F on S's site in Cu2HgGeS4 (space group I-42m) was studied in ML-r2SCAN with HSE06 band edges (remark: further charges may be stable), where its trap level Et − Ev (0/−) equals 1.0 eV.